| Crystal | Symmetry | Method | Reflectivity (450 nm) [%] |
|---|---|---|---|
| Pt$_2$PdSc | I4/mmm | ML-DFT (r2SCAN) | 58.6 |
| Ga$_4$IrNiY$_2$ | Amm2 | ML-DFT (r2SCAN) | 46.2 |
| Hg$_3$Y$_8$Te$_4$Se | R$\bar{3}$m | ML-r2SCAN+rVV10 | 31.6 |
| In$_{13}$Fe$_3$Re$_8$B$_2$Rh$_4$ | Cmmm | ML-DFT (r2SCAN) | 51.4 |
| CoFe$_2$In$_4$C$_2$Se | P4/mmm | ML-DFT (r2SCAN) | 47.8 |
| La3CAs | Pm-3m | ML-r2SCAN+rVV10 | 36.4 |
| BaCu2Zn | P63/mmc | ML-DFT (r2SCAN) | 48.5 |
| NdZnI | P-3m1 | ML-r2SCAN+rVV10 | 32.5 |
| TiCr$_2$K$_2$Te$_6$ | C2/m | ML-r2SCAN+rVV10 | 32.3 |
| Mo$_6$Ir$_3$Zn$_2$Ta | Cmmm | ML-DFT (r2SCAN) | 60.4 |
| NiZr$_6$Se$_2$ | P$\bar{6}$2m | ML-DFT (r2SCAN) | 50.6 |
| Mn4Pd6Ru5Au6 | Cmme | ML-DFT (r2SCAN) | 61.0 |